Surrogate-model predictions

At the ML-predicted r2SCAN+rVV10 level, tetragonal CuAu(101) grown on AlB2-type YSi2(10-11) shows an ideal work of separation (W_sep) of 2.09 J m⁻². At the ML-predicted r2SCAN+rVV10 level, hexagonal GaS(0001) grown on trigonal CaZn2As2(0001) shows an ideal work of separation (W_sep) of 0.29 J m⁻². According to ML-predicted r2SCAN+rVV10, orthorhombic Ca2Sn(001) grown on orthorhombic Ca2Si(011) has an ideal work of separation (W_sep) of 1.15 J m⁻². At the ML-predicted r2SCAN+rVV10 level, tetragonal WSi2(001) grown on C15 YPt2(110) shows an ideal work of separation (W_sep) of 3.82 J m⁻². According to ML-predicted r2SCAN+rVV10, tetragonal YPO4(110) grown on tetragonal Ba3In2O6(001) has an ideal work of separation (W_sep) of 0.72 J m⁻². According to ML-predicted r2SCAN+rVV10, R-3c Fe2O3(01-12) on R-3 MgTiO3(01-12) has an ideal work of separation (W_sep) of 2.93 J m⁻². According to ML-predicted r2SCAN+rVV10, P63/mmc Ti2AlC(0001) on Fm-3m Rh(111) has an ideal work of separation (W_sep) of 6.02 J m⁻². At the ML-predicted r2SCAN+rVV10 level, P21/m MoTe2(001) on P63/mmc Co(10-11) shows an ideal work of separation (W_sep) of 1.42 J m⁻². According to ML-predicted r2SCAN+rVV10, cubic Fe4N(110) grown on pyroxene-type BiGaO3(100) (remark: this method failed a lab check: work of separation) has an ideal work of separation (W_sep) of 2.34 J m⁻². At the ML-predicted r2SCAN+rVV10 level, La(111) on Li2O(110) (antifluorite structure) (remark: this method failed a lab check: a work of adhesion's change between two substrates) shows a separation work of 1.08 J m⁻². According to ML-predicted r2SCAN+rVV10, R-3c Ni3C(11-23) on Pm-3m TlCl(110) (remark: this method failed a lab check: work of separation) has an ideal work of separation (W_sep) of 1.11 J m⁻². At the ML-predicted r2SCAN+rVV10 level, TiSi2(010) (Fddd) grown on cubic LaPd3(100) shows an ideal work of separation (W_sep) of 3.69 J m⁻².